Estimates for ideal, clean interfaces

Within ML-predicted r2SCAN+rVV10, hexagonal Hf (10-11) on top of hexagonal CuScO2 (10-10) (remark: this method failed a lab check: work of separation) is found to have a work of separation of 3.31 J/m2.
Within ML-predicted r2SCAN+rVV10, cubic Pt (111) on top of rhombohedral RbLuO2 (10-14) (remark: this method failed a lab check: work of separation) is found to have a work of separation of 1.16 J/m2.
CrB-structured NbB (010) with a CoAl (110) overlayer was studied in ML-predicted r2SCAN+rVV10 (remark: this method has passed no lab check, and failed one on pairs that react), where its work of separation equals 4.23 J/m2.
Within ML-predicted r2SCAN+rVV10, hexagonal TaS2 (0001) on top of hexagonal Ti2AlN (10-10) is found to have a work of separation of 1.5 J/m2.
Within ML-predicted r2SCAN+rVV10, matlockite-structured BiOCl (001) with a Sb (0001) overlayer (remark: this method failed a lab check: a work of adhesion's change between two substrates) is found to have a work of separation of 0.26 J/m2.
Within ML-predicted r2SCAN+rVV10, rhombohedral Bi (0001) on top of W (110) (Im-3m) is found to have a work of separation of 1.52 J/m2.
monoclinic As2Se3 (010) on top of tetragonal LaCuOSe (100) was studied in ML-predicted r2SCAN+rVV10, where its work of separation equals 0.5 J/m2.
Within ML-predicted r2SCAN+rVV10, W (100) (Im-3m) on top of rhombohedral Pt3Te4 (0001) is found to have a work of separation of 2.46 J/m2.
Within ML-predicted r2SCAN+rVV10, Cu(111) on Ti-ended Ti5Si3(0001) (Mn5Si3 structure) (remark: this method has passed no lab check, and failed one on pairs that react) is found to have a work of separation of 2.93 J/m2.
Within ML-predicted r2SCAN+rVV10, hexagonal MoP (10-11) on top of tetragonal HfH2 (101) is found to have a work of separation of 3.25 J/m2.
Within ML-predicted r2SCAN+rVV10, TaN (10-10) (P-6m2) on top of tetragonal CoSn2 (110) is found to have a work of separation of 0.79 J/m2.
cubic Rh2P (111) on top of tetragonal TlInTe2 (110) was studied in ML-predicted r2SCAN+rVV10 (remark: this method failed a lab check: work of separation), where its work of separation equals 1.5 J/m2.
Pm-3m LuMg(100) on Pm-3m TiIr3(110) was studied in ML-predicted r2SCAN+rVV10, where its work of separation equals 5.58 J/m2.
Pm-3m NdCd(110) on P-31m Ta2N(10-10) was studied in ML-predicted r2SCAN+rVV10, where its work of separation equals 2.99 J/m2.
Within ML-predicted r2SCAN+rVV10, rhombohedral CsGeI3 (11-20) on top of tetragonal Ba3SiO5 (112) is found to have a work of separation of 0.3 J/m2.
hexagonal YSi2 (11-20) on top of orthorhombic PtSi (101) was studied in ML-predicted r2SCAN+rVV10, where its work of separation equals 2.26 J/m2.
cubic ZnAl2O4 (110) on top of cubic SrF2 (110) was studied in ML-predicted r2SCAN+rVV10, where its work of separation equals 1.09 J/m2.
Within ML-predicted r2SCAN+rVV10, cubic YNi2 (111) on top of cubic PrH2 (111) is found to have a work of separation of 1.96 J/m2.
Within ML-predicted r2SCAN+rVV10, cubic HfIr3 (100) on top of cubic Ag (111) is found to have a work of separation of 3.29 J/m2.
Within ML-predicted r2SCAN+rVV10, cubic Ca (111) on top of orthorhombic Rb2PtS2 (011) (remark: this method failed a lab check: work of separation) is found to have a work of separation of 0.6 J/m2.
tetragonal YB4 (110) on top of orthorhombic Ir2Si (001) was studied in ML-predicted r2SCAN+rVV10, where its work of separation equals 4.11 J/m2.
RuAl(110) on BN(110) (zinc blende structure) was studied in ML-predicted r2SCAN+rVV10 (remark: this method failed its lab check), where its work of separation equals 2.37 J/m2.
cubic Nb3Sn (110) on top of cubic Ba3SnO (110) was studied in ML-predicted r2SCAN+rVV10, where its work of separation equals 1.59 J/m2.
Within ML-predicted r2SCAN+rVV10, W (100) (Im-3m) on top of cubic InAs (100) (remark: this method failed a lab check: work of separation) is found to have a work of separation of 3.4 J/m2.
Within ML-predicted r2SCAN+rVV10, cubic MgAg (110) on top of cubic Nb (110) is found to have a work of separation of 3.05 J/m2.
cubic ScAl3 (100) on top of cubic LaMg2 (100) was studied in ML-predicted r2SCAN+rVV10, where its work of separation equals 2.01 J/m2.
Within ML-predicted r2SCAN+rVV10, orthorhombic CrB4 (100) on top of tetragonal BaWO4 (101) (remark: this method failed a lab check: work of separation) is found to have a work of separation of 1.64 J/m2.
orthorhombic Cu2SnTe3 (121) on top of hexagonal Re (0001) was studied in ML-predicted r2SCAN+rVV10, where its work of separation equals 2.24 J/m2.
Within ML-predicted r2SCAN+rVV10, hexagonal MoTe2 (0001) on top of trigonal SrSb2O6 (11-20) is found to have a work of separation of 0.37 J/m2.
orthorhombic Ru5Si3 (010) on top of cubic Pd (100) was studied in ML-predicted r2SCAN+rVV10, where its work of separation equals 4.06 J/m2.
Within ML-predicted r2SCAN+rVV10, GaSe (0001) (P-6m2) on top of cubic LaN (100) is found to have a work of separation of 0.47 J/m2.
hexagonal ZrB2 (10-11) on top of orthorhombic In4Te3 (010) was studied in ML-predicted r2SCAN+rVV10 (remark: this method failed a lab check: work of separation), where its work of separation equals 0.89 J/m2.